hexagonal NdRuIn in P6₃/mmc, #194 by ML-r²SCAN -> ratio of absorption cross-section to particle volume for a small sphere suspended in water at wavelengths of 400 to 700 nm 15.5 μm²/μm³